Surrogate-model predictions

Compound & Theory & Remark & Work of separation [J/m²] \\
\hline
orthorhombic Ti₂Se(100) deposited on orthorhombic CaAg(010) & ML-estimated r²SCAN+rVV10 & - & 1.54 \\
cubic CuS₂(100) deposited on tetragonal TaNi₂(001) & ML-estimated r²SCAN+rVV10 & - & 3.39 \\
cubic Cu₃Au(110) deposited on cubic Ti₂C(110) & ML-estimated r²SCAN+rVV10 & - & 4.19 \\
cubic Ag(111) deposited on cubic CuS₂(100) & ML-estimated r²SCAN+rVV10 & - & 1.03 \\
trigonal AgScSe₂(101̄0) deposited on orthorhombic BaBr₂(101) & ML-estimated r²SCAN+rVV10 & - & 0.59 \\
hexagonal Cd(101̄0) deposited on hexagonal Nb₃Te₄(101̄0) & ML-estimated r²SCAN+rVV10 & - & 1.05 \\
cubic AlSb(110) deposited on orthorhombic OsAs₂(010) & ML-estimated r²SCAN+rVV10 & - & 1.08 \\
tetragonal LaCuOS(102) deposited on rhombohedral Ba₂NF(101̄4) & ML-estimated r²SCAN+rVV10 & - & 1.14 \\
monoclinic LiTa₃O₈(110) deposited on trigonal Ba₅Nb₄O₁₅(0001) & ML-estimated r²SCAN+rVV10 & - & 0.49 \\
Fd-3m ZrW2(111) on Fd-3m LaMg2(111) & ML-estimated r²SCAN+rVV10 & - & 3.44 \\
cubic InTe(100) deposited on cubic ScF₃(110) & ML-estimated r²SCAN+rVV10 & this method failed a lab check: work of separation & 0.29 \\
Pm-3m PrHg(111) on Immm Nb3B4(001) & ML-estimated r²SCAN+rVV10 & - & 2.79 \\
Im-3m Nb(110) on Fm-3m NdN(100) & ML-estimated r²SCAN+rVV10 & this method failed a lab check: work of separation & 2.34 \\
hexagonal Be(0001) deposited on rhombohedral Ba₃Nb₂O₈(0001) & ML-estimated r²SCAN+rVV10 & this method failed a lab check: work of separation & 0.44 \\
C2/m Pt3Si(10-1) on P63/mmc Nb4AlC3(0001) & ML-estimated r²SCAN+rVV10 & - & 4.48 \\
trigonal SrMg₂N₂(101̄1) deposited on tetragonal CuAlTe₂(110) & ML-estimated r²SCAN+rVV10 & - & 0.92 \\
rhombohedral B₆As(101̄1) deposited on cubic ZnSe(110) & ML-estimated r²SCAN+rVV10 & - & 1.46 \\
cubic V(110) deposited on TaN(101̄0) (P6̄2m) & ML-estimated r²SCAN+rVV10 & - & 5.22 \\
tetragonal Ta₂Ni(211) deposited on hexagonal MoN(112̄0) & ML-estimated r²SCAN+rVV10 & - & 4.83 \\
cubic PrH₂(110) deposited on rhombohedral As(0001) & ML-estimated r²SCAN+rVV10 & - & 1.01 \\
tetragonal SrGa₄(112) deposited on cubic HoTe(100) & ML-estimated r²SCAN+rVV10 & - & 1.26 \\
hexagonal Ho(101̄1) deposited on orthorhombic BeSiN₂(010) & ML-estimated r²SCAN+rVV10 & this method failed a lab check: work of separation & 2.72 \\
Hf(0001) coating on Mo-terminated Mo₂B(001) & ML-estimated r²SCAN+rVV10 & this method has passed no lab check, and failed one on pairs that react & 4.75 \\
tetragonal Mo₅Si₃(100) deposited on cubic V₃Ge(100) & ML-estimated r²SCAN+rVV10 & - & 4.51 \\
P-3m1 Ni2In3(0001) on R-3 NiTiO3(0001) & ML-estimated r²SCAN+rVV10 & this method failed a lab check: work of separation & 1.26 \\
cubic Au(100) deposited on orthorhombic Fe₃Al₂Si₄(001) & ML-estimated r²SCAN+rVV10 & - & 2.94 \\
cubic ScN(100) deposited on tetragonal OsAl₂(001) & ML-estimated r²SCAN+rVV10 & - & 3.74 \\
cubic NdHg(100) deposited on trigonal Si₃N₄(101̄0) & ML-estimated r²SCAN+rVV10 & this method failed a lab check: work of separation & 3.21 \\
hexagonal Tm(0001) deposited on hexagonal Re(0001) & ML-estimated r²SCAN+rVV10 & - & 3.96 \\
trigonal TiSe₂(0001) deposited on tetragonal Ba₂PbO₄(112) & ML-estimated r²SCAN+rVV10 & this method failed a lab check: work of separation & 0.37 \\
hexagonal Ni₃N(0001) deposited on cubic CoAl(111) & ML-estimated r²SCAN+rVV10 & - & 4.4 \\
C2/m Hf2Te(001) on R-3m MoB2(01-12) & ML-estimated r²SCAN+rVV10 & - & 2.09 \\